AlGaMo(010) surface (#43); ML-r2SCAN; surface energy: 1.88 J/m²
1L-MoSSe (Se side down)/RuAl(110) interface; ML-r2SCAN+rVV10; unrelaxed work of separation W_sep: 1.33 J/m²
I-43m Ca4Al6O13(100) on Pm-3m SrTiO3(100); ML-r2SCAN+rVV10 with HSE06 band edges; valence band offset ΔEv (positive if lower in the substrate): -0.67 eV
Li2O13Sr3Ta4 (#139); ML-r2SCAN+rVV10; modulus of elasticity in shear: 87 GPa
Ga2SSi (#122), iron incorporated on the silicon sublattice (Fe_Si); ML-r2SCAN with HSE06 band edges (remark: further charges may be stable); (0/-) charge transition level above the VBM: 0.80 eV
Tb2AgZn (P4/mmm), neutral Zn vacancy, Zn-rich; ML-r2SCAN+rVV10; defect formation energy: 1.56 eV
ordered In0.75Al0.25P (#215), hydrogen interstitial (H_i); an ML model of the study of a defect (r2SCAN, against HSE06's band edges) (remark: further charges may be stable); E_form (mid-gap Fermi level, growth conditions favoring the defect): 1.81 eV
AlCdInTe4(100) surface (#82); ML-r2SCAN; surface energy: 0.39 J/m²
F-43m CdSe(110) on P-3m1 Er2O2Se(0001); ML-r2SCAN+rVV10 with HSE06 band edges (remark: 4f levels left out); valence band offset ΔEv (positive if lower in the substrate): -0.58 eV
AuLi4(001) surface (#83); ML-r2SCAN+rVV10; work function Φ: 2.92 eV
Ba4Ga3Ni (#25); ML-r2SCAN; modulus of elasticity in shear: 9.0 GPa
stack of two Nb3I8 monolayers; ML-r2SCAN+rVV10 (remark: this method failed a lab check); W_sep: 0.246 J/m²